Output of a DFT surrogate for real and hypothetical materials:

SnFeHf$_{2}$ [F$\bar{4}$3m, no. 216]
functional: ML-r²SCAN
predicted band gap: 0.00 eV

junction between CdS and GaAs$_{1-x}$P$_{x}$ (x = 0.4375) (substrate: In$_{0.4375}$Al$_{0.5625}$As$_{0.5}$P$_{0.5}$(001))
functional: ML-HSE06+SOC
remark: this method failed a lab check
E$_{c}$(GaAs$_{0.5625}$P$_{0.4375}$) - E$_{c}$(CdS): 0.67 eV

SnPdRhY [F$\bar{4}$3m, no. 216]
functional: ML-r²SCAN
predicted band gap: 0.00 eV

Fe$_{7}$Ge$_{4}$ [P$\bar{6}$m2, no. 187]
functional: ML-r²SCAN
electron-phonon resistivity at 300 K: 54 uOhm cm

Zr$_{2}$SrBaO$_{6}$ [I$\bar{4}$2m, no. 121]
functional: ML-r2SCAN+D4
static dielectric constant ε$_{0}$: 49.4

CuK$_{3}$O$_{2}$F$_{2}$ [Immm, no. 71]
functional: ML-HSEsol
predicted band gap: 3.06 eV

Cs4Rb2La6Te9S3 [P21], at 300 K
functional: ML-r2SCAN+rVV10
isotope-pure lattice thermal conductivity (LTC): 0.68 W/m-K

junction between Al$_{x}$Ga$_{1-x}$As (x = 0.8125) and In$_{x}$Al$_{1-x}$P (x = 0.25) (substrate: GaP(001))
functional: ML-HSE06+SOC
remark: this method failed a lab check
E$_{c}$(In$_{0.25}$Al$_{0.75}$P) - E$_{c}$(Al$_{0.8125}$Ga$_{0.1875}$As): -0.11 eV

Fe$_{4}$Rb$_{3}$FrCl$_{16}$ [I4cm, no. 108]
functional: ML-r2SCAN+U
m$_{e}$*: 32 mₑ

AlGa$_{2}$InS$_{4}$ [P3m1, no. 156]
functional: ML-r²SCAN
remark: without LO-TO splitting
highest Γ-point phonon frequency: 443 cm^-1

Os [P6$_{3}$/mmc, no. 194], dilute-limit Ir incorporation
functional: ML-r²SCAN
enthalpy of solution from the pure element: 0.13 eV

non-crystalline 43.3TeO$_{2}$·39.8SiO$_{2}$·17Bi$_{2}$O$_{3}$
functional: ML-r2SCAN with HSE06's shift
remark: a learned potential made the glass; this method failed a lab check
predicted Tauc bandgap E$_{g}$: 3.87 eV

Na$_{3}$Si$_{2}$B$_{6}$ [P$\bar{3}$m1, no. 164]
functional: ML-r²SCAN
elastic shear modulus: 41.7 GPa

Sr2LaSe6 [P4/nmm]
functional: ML-r²SCAN
Drude plasma frequency: 5.05 eV

Al$_{2}$BeGeN$_{4}$(110) surface [Pmn2$_{1}$, no. 31]
functional: ML-RPBE
ΔE$_{ads}$(CO) at the RPBE level: -0.82 eV

ZnCo$_{2}$Hf$_{2}$ [P4/mbm, no. 127]
functional: ML-r²SCAN
bulk modulus B: 138 GPa